Estimated by a model fitted to DFT

With ML-predicted r²SCAN+rVV10, we obtain for Nb(110) on top of CuS2(100) an interfacial work of separation of 4.41 J/m2.
With ML-predicted r²SCAN+rVV10, we obtain for the B2O3(01−11)/Rh(001) interface (remark: this method failed a lab check: a work of adhesion's change between two substrates) an interfacial work of separation of 0.55 J/m2.
Calculations on RuSi(100) on top of Sr4P2O(001) with ML-predicted r²SCAN+rVV10 yield an interfacial work of separation of 2.07 J/m2.
With ML-predicted r²SCAN+rVV10, we obtain for PtAl(111) on top of TiS2(0001) (remark: this method failed a lab check: work of separation) an interfacial work of separation of 1.32 J/m2.